Compound; Space group; Theory; Shear elastic modulus [GPa]
LiAl12B32Ru3; C222; ML-r2SCAN; 159